Machine-learning estimates, not calculations

Formula  Space group  Case  Functional  Remark  Result
CaF$_2$  Fm$\bar{3}$m  interstitial Ge diffusion, fluorite-type, net charge 0  ML-r²SCAN  -  migration barrier 0.73 eV
Si  -  pair made of vanadium in an interstitial position and substitutional C  surrogate HSE  -  binding energy of the complex (Fermi level at the conduction band minimum, energy released on pairing) 0.26 eV
HfZrO4  Pc  Ag on Zr's site next to W on Hf's site, an ordered alloy  ML-predicted HSE  -  binding energy of the complex ((Ag$_{Zr}$–W$_{Hf}$)$^{2-}$ from Ag$_{Zr}^{3-}$ + W$_{Hf}^{+}$, energy released on pairing) 0.8 eV
cubic Y$_2$O$_3$  -  pair made of Ni in an interstitial position and Sn on the Y site  ML-estimated HSE  shallow levels aren't counted  (3+/2+) defect level above the top of the valence band 1.57 eV
WS2  P63/mmc  Hf migration by the interstitial mechanism, bulk 2H, charge +4  ML-estimated r²SCAN  -  migration barrier 1.43 eV
anatase (TiO$_2$)  -  pair made of Si on the Ti site and N on the O site  ML-estimated HSE  -  binding energy of the complex (Fermi level at the host's own trapped hole's level, energy released on pairing) 0.97 eV
monoclinic HfO$_2$  -  pair made of Ni in an interstitial position and Cu in an interstitial position  surrogate HSE  -  binding energy of the complex ((Cu$_{i}$–Ni$_{i}$)$^{2+}$ from Cu$_{i}^{+}$ + Ni$_{i}^{+}$, energy released on pairing) 0.06 eV
GaN  -  pair made of C in an interstitial position and a Ga-on-N antisite  ML-HSE  shallow levels aren't counted  (0/−) defect level above the top of the valence band 2.88 eV
hexagonal La$_2$O$_3$  P$\bar{3}$m1  pair made of Ni in an interstitial position and Te on the O site  ML-HSE  -  binding energy of the complex ((Te$_{O}$–Ni$_{i}$)$^{0}$ from Te$_{O}^{0}$ + Ni$_{i}^{0}$, energy released on pairing) 0.67 eV
α-SnO  -  pair made of Sr on the Sn site and C on the Sn site  ML-predicted HSE  shallow levels aren't counted  (2+/0) defect level above the top of the valence band 0.21 eV
zinc-blende SiC  -  pair made of Zn on the Si site and a C-on-Si antisite  surrogate HSE  -  binding energy of the complex ((C$_{Si}$–Zn$_{Si}$)$^{0}$ from C$_{Si}^{0}$ + Zn$_{Si}^{0}$, energy released on pairing) 0.35 eV
rutile SnO$_2$  P4$_2$/mnm  pair made of Sr on the Sn site and La on the Sn site  surrogate HSE  -  binding energy of the complex (Fermi level at the valence band maximum, energy released on pairing) 1.03 eV
α-quartz SiO2  P3221  K on Si's site next to interstitial Cu  ML-predicted HSE  -  binding energy of the complex ((K$_{Si}$–Cu$_{i}$)$^{3+}$ from K$_{Si}^{+}$ + Cu$_{i}^{2+}$, energy released on pairing) 0.28 eV
ZnTe  -  pair made of O in an interstitial position and Hf on the Zn site  ML-estimated HSE  -  binding energy of the complex ((Hf$_{Zn}$–O$_{i}$)$^{0}$ from Hf$_{Zn}^{0}$ + O$_{i}^{0}$, energy released on pairing) 0.41 eV
MgO  -  pair made of Mn in an interstitial position and Y on the Mg site  surrogate HSE  -  binding energy of the complex ((Y$_{Mg}$–Mn$_{i}$)$^{+}$ from Y$_{Mg}^{+}$ + Mn$_{i}^{0}$, energy released on pairing) 0.26 eV
GaP  -  pair made of C in an interstitial position and S on the P site  ML-estimated HSE  -  binding energy of the complex ((S$_{P}$–C$_{i}$)$^{+}$ from S$_{P}^{+}$ + C$_{i}^{0}$, energy released on pairing) 0.29 eV
β-Ga$_2$O$_3$  -  pair made of Li in an interstitial position and H in an interstitial position  ML-estimated HSE  -  binding energy of the complex ((H$_{i}$–Li$_{i}$)$^{2+}$ from H$_{i}^{+}$ + Li$_{i}^{+}$, energy released on pairing) -0.23 eV
ZnO  -  pair made of an O monovacancy and Se on the O site  surrogate HSE  -  binding energy of the complex (Fermi level at the conduction band minimum, energy released on pairing) 0.29 eV
bixbyite In$_2$O$_3$  Ia$\bar{3}$  pair made of S on the O site and Ca on the In site  ML-predicted HSE  -  binding energy of the complex (neutral pair from neutral constituents, energy released on pairing) 1.19 eV
cubic Sc2O3  Ia-3  Al on Sc's site next to W on Sc's site  ML-predicted HSE  shallow levels aren't counted  (2+/+) defect level above the top of the valence band 3.18 eV
wurtzite AlN  P63mc  Si on Al's site next to interstitial O  ML-estimated HSE  shallow levels aren't counted  (+/−) defect level above the top of the valence band 2.64 eV
InGaZnO$_4$  P2/m  pair made of a Ga monovacancy and Fe on the In site, long-range-ordered alloy  ML-predicted HSE  -  binding energy of the complex ((Fe$_{In}$–V$_{Ga}$)$^{0}$ from Fe$_{In}^{0}$ + V$_{Ga}^{0}$, energy released on pairing) 0.16 eV
ceria (CeO2)  Fm-3m  B on Ce's site next to F on O's site  ML-predicted HSE  -  binding energy of the complex (neutral pair from neutral constituents, energy released on pairing) 3.12 eV
Si$_2$N$_2$O  Cmc2$_1$  pair made of I on the O site and Ga on the Si site  ML-predicted HSE  shallow levels aren't counted  (+/0) defect level above the top of the valence band 1.32 eV